In0.1875Ga0.8125As0.75P0.25/Al0.625In0.375P heterostructure, (001) orientation, at the in-plane lattice constant of GaAs by ML-HSE06 + SOC (remark: this method failed a lab check) => valence band offset (In0.1875Ga0.8125As0.75P0.25 relative to In0.375Al0.625P) 0.74 eV
Ga0.0625In0.9375As/Ga0.625Al0.375Sb heterostructure, (001) orientation, at the in-plane lattice constant of GaSb by ML-HSE06 + SOC (remark: this method failed a lab check) => valence band offset (In0.9375Ga0.0625As relative to Al0.375Ga0.625Sb) -0.41 eV
In0.6875Ga0.3125As0.8125Sb0.1875/GaSb0.8125As0.1875 heterostructure, (001) orientation, at the in-plane lattice constant of In0.375Al0.625As by ML-HSE06 + SOC (remark: this method failed a lab check) => valence band offset (In0.6875Ga0.3125As0.8125Sb0.1875 relative to GaAs0.1875Sb0.8125) -0.38 eV
In0.4375Al0.125Ga0.4375As/Al0.0625Ga0.9375As0.5625Sb0.4375 heterostructure, (110) orientation, at the in-plane lattice constant of In0.3125Ga0.6875P by ML-HSE06 + SOC (remark: this method failed a lab check) => valence band offset (In0.4375Al0.125Ga0.4375As relative to Al0.0625Ga0.9375As0.5625Sb0.4375) -0.46 eV